## TaC(100)/monolayer WS2
ML-r²SCAN+rVV10 with HSE06 band edges results
remark: this method failed a lab check
Schottky barrier height for electrons: 0.22 eV

## Ru(11-20)/monolayer WSi2N4
ML-r²SCAN+rVV10 with HSE06 band edges results
remark: this method failed a lab check
Schottky barrier height for electrons: 0.57 eV

## monolayer antimonene on Ni(100)
ML-r²SCAN+rVV10 with HSE06 band edges results
remark: this method failed a lab check
Schottky barrier height for electrons: 0.94 eV

## monolayer ZrNCl on Sn(101)
ML-r²SCAN+rVV10 with HSE06 band edges results
remark: this method failed a lab check
Schottky barrier height for electrons: 0.18 eV

## Ni(100)/monolayer PdSe2
ML-r²SCAN+rVV10 with HSE06 band edges results
remark: this method failed a lab check
Schottky barrier height for electrons: 1.03 eV

## monolayer WSSe (S side down) on Ru(10-10)
ML-r²SCAN+rVV10 with HSE06 band edges results
remark: this method failed a lab check
Schottky barrier height for electrons: 0.71 eV

## monolayer WSi2N4 on Td-WTe2
ML-r²SCAN+rVV10 with HSE06 band edges results
remark: this method failed a lab check
Schottky barrier height for electrons: 1.58 eV

## monolayer Bi2Se3 on Cu(111)
ML-r²SCAN+rVV10 with HSE06 band edges results
remark: this method failed a lab check
Schottky barrier height for electrons: -0.88 eV